Values estimated by a neural network for real and hypothetical materials (not simulated directly)

ML-HSE run on YGaO3 (Pm-3m), (210) surface, from the bulk band edges finished: IP = 6.47 eV